Machine-learning estimates, not calculations

Task: estimate the ML-predicted HSE06 result for a complex of a Se_O substitution and W substituting for Hf in monoclinic HfO2 (remark: shallow levels aren't counted).
Answer: thermodynamic +6/+4 level above the valence band 0.8 eV

Task: estimate the estimated HSE06 result for a complex of substitutional As on the Si sublattice and Be at a Si site in alpha-quartz SiO2 [P3221] (remark: shallow levels aren't counted).
Answer: position of the 0/-1 level above the VBM 2 eV